Machine-learning estimates for materials that may not exist (not calculations)

With ML-r2SCAN+U shifted to the HSE06 gap, we obtain for Fe2V3P6Se24Te in I4mm a threshold energy for direct absorption of 1 per micrometer of 1.41 eV. Calculations on YTaO4 in Cm with ML-r2SCAN shifted to the HSE06 gap yield a threshold energy for direct absorption of 1 per micrometer of 5.58 eV. With ML-r2SCAN shifted to the HSE06 gap, we obtain for O8 Pb3 Re1 in I2_13 a threshold energy for direct absorption of 1 per micrometer of 1.42 eV. With ML-r2SCAN+rVV10 shifted to the HSE06 gap, we obtain for Cl7 H1 Nb3 in Cm a threshold energy for direct absorption of 1 per micrometer of 1.35 eV. With ML-r2SCAN+rVV10 shifted to the HSE06 gap, we obtain for F2 Hg1 Nb2 O6 Pb1 in P2_1/c a threshold energy for direct absorption of 1 per micrometer of 4.03 eV. Calculations on Ag2 Rb2 Se4 Th1 in C2/m with ML-r2SCAN+rVV10 shifted to the HSE06 gap yield a threshold energy for direct absorption of 1 per micrometer of 2.46 eV. With ML-r2SCAN shifted to the HSE06 gap, we obtain for Cd2 La3 O14 Sb3 in R-3m a threshold energy for direct absorption of 1 per micrometer of 4.30 eV. With ML-r2SCAN+rVV10 shifted to the HSE06 gap, we obtain for Ba1 Cs6 S4 in P6_3mc a threshold energy for direct absorption of 1 per micrometer of 3.37 eV.